Formula & Functional & Remark & n-SBH [eV] \\
\hline
ScPd2Ga on AlGaSb2(110) & ML-r2SCAN with HSE06 band edges & this method failed a lab check & 0.32 \\
GdSi₂/GaN(0001̄) stack & ML-r2SCAN with HSE06 band edges & this method failed a lab check; 4f levels left out & 0.69 \\